Output of a DFT surrogate for materials that may not exist (not first-principles results)

Calculations on amorphous Ta₁₉Sr₇.₈Al₇.₁O₆₆ with ML-r2SCAN meta-GGA (remark: a learned potential made the glass) yield a formation energy of -3.10 eV/atom. With ML-r2SCAN meta-GGA, we obtain for amorphous Ge₃₂Y₄.₄O₄₉.₆N₁₄ (remark: a learned potential made the glass) a formation energy of -1.88 eV/atom. Calculations on amorphous La65Ta35 oxynitride with 36% N with ML-r2SCAN meta-GGA (remark: a learned potential made the glass) yield a formation energy of -2.58 eV/atom. With ML-r²SCAN+D3, we obtain for amorphous GeAsSbTeSe (atomic ratio Ge:As:Sb:Te:Se = 5:27:13:45:10) (remark: a learned potential made the glass) a formation energy of 0.05 eV/atom. With ML-r²SCAN+D3, we obtain for amorphous GeSiSe (atomic ratio Ge:Si:Se = 8:32:60) (remark: a learned potential made the glass) a formation energy of -0.31 eV/atom. With ML-r2SCAN meta-GGA, we obtain for amorphous Ta₁₇.₉Si₇.₉Al₅.₆Ti₁.₇O₅₆.₂N₁₀.₇ (remark: a learned potential made the glass) a formation energy of -2.62 eV/atom. Calculations on amorphous Si67Mg30Ti3 oxide with ML-r2SCAN meta-GGA (remark: a learned potential made the glass) yield a formation energy of -2.91 eV/atom. With ML-r²SCAN+D3, we obtain for amorphous AlAsSbS (atomic ratio Al:As:Sb:S = 19:23:14:44) (remark: a learned potential made the glass) a formation energy of -0.54 eV/atom. With ML-r²SCAN+D3, we obtain for amorphous Ge27Si7Se66 (remark: a learned potential made the glass) a formation energy of -0.22 eV/atom. Calculations on amorphous GeSiTeS (atomic ratio Ge:Si:Te:S = 18:10:17:55) with ML-r²SCAN+D3 (remark: a learned potential made the glass) yield a formation energy of -0.30 eV/atom. With ML-r²SCAN+D3, we obtain for amorphous Sb34Si28Se22O16 (remark: a learned potential made the glass) a formation energy of -0.43 eV/atom. Calculations on amorphous Si₂₂.₃Sr₁₇.₃La₂.₅O₄₂.₃N₁₅.₆ with ML-r2SCAN meta-GGA (remark: a learned potential made the glass) yield a formation energy of -2.63 eV/atom. With ML-r2SCAN meta-GGA, we obtain for amorphous As71La29 oxynitride with 38% N (remark: a learned potential made the glass) a formation energy of -1.77 eV/atom. With ML-r2SCAN meta-GGA, we obtain for amorphous Si₂₁.₄Mg₁₁.₅La₈.₂O₄₃.₆N₁₅.₃ (remark: a learned potential made the glass) a formation energy of -2.59 eV/atom. Calculations on amorphous Si₂₄Ti₈.₆Y₁.₇O₆₁.₈N₃.₉ with ML-r2SCAN meta-GGA (remark: a learned potential made the glass) yield a formation energy of -2.86 eV/atom. With ML-r²SCAN+D3, we obtain for amorphous Si21Ge20Ga16Te36Se7 (remark: a learned potential made the glass) a formation energy of -0.07 eV/atom.